SnCu₃O₅ in Cm by ML-r2SCAN+rVV10 → formation energy -1.1 eV per atom
Ir₄Ni₂Fe₃Ga₅Lu₃ in Cm by ML-r2SCAN → formation energy -0.6 eV per atom
Cr₃Ru₂Sc in P-3m1 by ML-r2SCAN → formation energy -0.1 eV per atom
Y3Ta3ZnRu14C9 in Amm2 by ML-r2SCAN → formation energy -0.3 eV per atom
Y2IrRh3 in Fmmm by ML-r2SCAN → formation energy -0.7 eV per atom
C₈H₁₆N₄O₅ in P2₁ by ML-r2SCAN+rVV10 → formation energy -0.4 eV per atom
Pt₅Sc₁₈Mg₃Ba₁₀ in C2/m by ML-r2SCAN → formation energy -0.3 eV per atom
BiSb₃O₄Br₄ in Amm2 by ML-r2SCAN+rVV10 → formation energy -1.2 eV per atom